These notes report only estimates from a machine-learned model of what the named methods would give, not calculations or measurements. Some random noise has been added.

Estimated binding energy (positive if they attract) (between neutral defects) for a nearest-neighbor Bi_{S}–H_{i} pair in cubic zinc sulfide (ML-HSE06): 3.3 eV.
For a cluster of four Bi substituted next to a vacancy in diamond cubic silicon, ML-HSE06 gives the total binding energy (energy released on assembling the neutral cluster from isolated neutral defects) as about 6.8 eV.
The binding energy (positive if they attract) (between neutral defects) for a Cu–Mo defect pair (Cuᵢ–Moᵢ) in diamond (C), according to ML-HSE06, is 3.1 eV.
For Au(111) on zinc blende-type SiC(110) with 1.2e15 atoms/cm² of S where the two meet (remark: this method failed its lab check), the interfacial work of separation expected from ML-r2SCAN+rVV10 is 0.5 J m-2.
The entry for NbIr (relaxed from COD 2310164) on Si(100) with one Be atom in place of a host Si atom at the interface (remark: an idealized interface) records the ML-r2SCAN segregation energy (minimum dopant energy over interface sites minus its energy within the semiconductor) as about -2.59 eV.
Q: What is the ML-r2SCAN+rVV10 work of separation (relaxed, with the impurity staying on whichever surface gives the lower energy) for the interface between Sb(0001) and C54-type TiSi2(001) containing S at 11.7 atoms per nm² (remark: this method has passed no lab check, and failed one on pairs that react)? A: 0.5 J m-2.
The ML-HSE06 data give the binding energy (positive if bound) for neutral defects for a pair made of a Na interstitial defect and a Pt interstitial defect (Na_i–Pt_i) in rutile germanium dioxide as about 1.0 eV.
ML-r2SCAN+rVV10 predicts the interfacial work of separation (both surfaces relaxed, impurity retained by the one that binds it more strongly) for an interface holding an amount of H equivalent to 3/4 ML between Mg(0001) and W-ended W2B(001) (remark: this method has passed no lab check, and failed one on pairs that react) to be 2.3 J m-2.
